Compound, Functional, Remark, W_sep [J m⁻²]
"Be(0001)/monoclinic MoO₂(101̄), lattice match 3", ML-r2SCAN+rVV10, this method failed a lab check, 2.19
CoPt(100)/Sn(101), ML-r2SCAN+rVV10, this method failed a lab check, 3.18
ErMg(100)/hexagonal CdS(112̄0), ML-r2SCAN+rVV10, this method failed a lab check, 2.58
KZnF₃(110)/TiS₂(0001), ML-r2SCAN+rVV10, this method failed a lab check, 0.23
YZn(110)/Ru₂Si(001), ML-r2SCAN+rVV10, this method failed a lab check, 3.62
Pt₃Te₄(0001)/MgAl₂O₄(110), ML-r2SCAN+rVV10, this method failed a lab check, 0.42
MnBi(101̄1)/t-ZrO₂(100), ML-r2SCAN+rVV10, this method failed a lab check, 1.33
tetragonal MoO₂(101)/MgCu₂(111), ML-r2SCAN+rVV10, this method failed a lab check, 2.29
SnO₂(100)/YScO₃(100), ML-r2SCAN+rVV10, this method failed a lab check, 2.63
TaB(010)/ZrN(100), ML-r2SCAN+rVV10, this method failed a lab check, 3.88
Ti₂O₃(011̄2)/BaSe₃(001), ML-r2SCAN+rVV10, this method failed a lab check, 1.26
Ta₂C(0001)/Pt₂Ge(101̄0), ML-r2SCAN+rVV10, this method failed a lab check, 4.97
Fe(100)/rhombohedral LaAlO₃(101̄4), ML-r2SCAN+rVV10, this method failed a lab check, 1.52
MoP(0001)/monoclinic Al₂O₃(100), ML-r2SCAN+rVV10, this method failed a lab check, 1.21
P42/mnm IrO2(101) on C2/m NbSb2(20-1), ML-r2SCAN+rVV10, this method failed a lab check, 1.81
Ca₃BiN(110)/NbAu₂(101̄1), ML-r2SCAN+rVV10, this method failed a lab check, 1.56
Mo₃Al₂C(100)/TiAl(101), ML-r2SCAN+rVV10, this method failed a lab check, 4.00
Fm-3m YSb(100) on I-42d MgGeAs2(110), ML-r2SCAN+rVV10, this method failed a lab check, 0.70
AuI(001)/Y₃Al₅O₁₂(110), ML-r2SCAN+rVV10, this method failed a lab check, 0.45
ScSe(100)/CoSi(100), ML-r2SCAN+rVV10, this method failed a lab check, 1.95
B₆P(011̄2)/monoclinic MoO₂(101̄), ML-r2SCAN+rVV10, this method failed a lab check, 3.07
"Fm-3m Ag(110) on P42/mnm GeO2(100), fit 3", ML-r2SCAN+rVV10, this method failed a lab check, 0.77
"Pmc21 ScAlN2(010) [wurtzite (10-10)] on Fm-3m BaO(100), fit 2", ML-r2SCAN+rVV10, this method failed a lab check, 1.23
"Pm-3m TmAu(110) on Fm-3m Pb(100), fit 4", ML-r2SCAN+rVV10, this method failed a lab check, 1.60